Machine-learning estimates, not calculations

a P-6m2 NbN (10-10)/Fm-3m Co2FeAl (111) junction was studied in surrogate r2SCAN+rVV10, where its work of separation per unit area equals 2.78 J m-2. a Fm-3m Au (100)/Fm-3m SrTe (100) junction was studied in surrogate r2SCAN+rVV10 (remark: this method failed a lab check: work of separation), where its work of separation per unit area equals 1.13 J m-2. Within surrogate r2SCAN+rVV10, Be(0001) on HfN(001) (rock salt structure) (remark: this method has passed no lab check, and failed one on pairs that react) is found to have an interface separation energy of 2.63 J m-2. Within surrogate r2SCAN+rVV10, a Pmn2_1 AgCu2PS4 (010)/Cmc2_1 K2Se3 (110) junction is found to have a work of separation per unit area of 0.51 J m-2. Within surrogate r2SCAN+rVV10, P6/mmm YGa2(11-20) on I4/mmm Pt2Si(101) is found to have a work of separation per unit area of 3.04 J m-2. Within surrogate r2SCAN+rVV10, a Pnnm Zr2Se (010)/Pnma IrSi (010) junction is found to have a work of separation per unit area of 3.44 J m-2. P6/mmm YCo5(0001) on P63/mmc V2GaC(0001) was studied in surrogate r2SCAN+rVV10, where its work of separation per unit area equals 5.26 J m-2. Within surrogate r2SCAN+rVV10, Pnma ZrPtGe(001) on Fm-3m Ac(111) is found to have a work of separation per unit area of 3.02 J m-2. Cmcm NbB(001) on P63/mmc CrSb(0001) was studied in surrogate r2SCAN+rVV10, where its work of separation per unit area equals 3.18 J m-2. a P6_3/m Nb3Se4 (10-10)/P6_3/mmc Be (0001) junction was studied in surrogate r2SCAN+rVV10, where its work of separation per unit area equals 1.56 J m-2. I-42m Ag2BaGeS4(001) on P63/mmc K3As(0001) was studied in surrogate r2SCAN+rVV10, where its work of separation per unit area equals 0.67 J m-2. Within surrogate r2SCAN+rVV10, a C2/m NbSb2 (20-1)/P4_2/mnm FeF2 (101) junction (remark: this method failed a lab check: work of separation) is found to have a work of separation per unit area of 0.89 J m-2. F-43m InP(110) on R-3 ZnTiO3(10-14) was studied in surrogate r2SCAN+rVV10, where its work of separation per unit area equals 0.81 J m-2. a Pbcn W2C (010)/I-42d AgAlSe2 (101) junction was studied in surrogate r2SCAN+rVV10 (remark: this method failed a lab check: work of separation), where its work of separation per unit area equals 2.32 J m-2. a F-43m AlSb (110)/Pnma ScAlO3 (100) junction was studied in surrogate r2SCAN+rVV10, where its work of separation per unit area equals 0.91 J m-2. P63/mmc Sc2O2S(0001) on R-3m NaRhO2(0001) was studied in surrogate r2SCAN+rVV10, where its work of separation per unit area equals 0.7 J m-2.